1. GaAs/InGaAs (In content 31.25%) interface, pseudomorphic on InP(001): ML-HSE06 with spin–orbit coupling (remark: this method failed a lab check) conduction band offset Ec(In₀.₃₁₂₅Ga₀.₆₈₇₅As) − Ec(GaAs) -0.19 eV
2. ZnCdSe (Zn content 6.25%)/InGaAs (In content 50%) interface, pseudomorphic on InP(001): ML-HSE06 with spin–orbit coupling (remark: this method failed a lab check) valence band offset Ev(Zn₀.₀₆₂₅Cd₀.₉₃₇₅Se) − Ev(In₀.₅Ga₀.₅As) -0.72 eV
3. Br₄Cl₅Cs₄Li₅ (R3̄, rhombohedral): ML-DFT (r2SCAN) electron effective mass m* 0.43 m₀
4. In₀.₀₆₂₅Al₀.₇₅Ga₀.₁₈₇₅N/AlN interface, pseudomorphic on GaN(0001): ML-HSE06 with spin–orbit coupling (remark: this method failed a lab check) valence band offset Ev(In₀.₀₆₂₅Al₀.₇₅Ga₀.₁₈₇₅N) − Ev(AlN) 0.06 eV
5. FeS₄V (I4₁/amd, tetragonal): ML-hybrid DFT (HSE06) optical dielectric constant 12.4
6. Bi₃Ba deposited on Al₂O₃, interfacial oxygen 7 nm⁻²: ML-DFT (r2SCAN) (remark: a learned potential made the glass; this method failed a lab check) effective workfunction Φ_eff 4.53 eV
7. GdLiO₆Ti₂ (Pmc2₁, orthorhombic): ML-HSE06, on the structure from r2SCAN HSE06 electronic dielectric constant 4.79
8. Ba₃BiTe₂(105) surface (Immm, orthorhombic): ML-r2SCAN+rVV10 surface energy per unit area 0.43 J/m2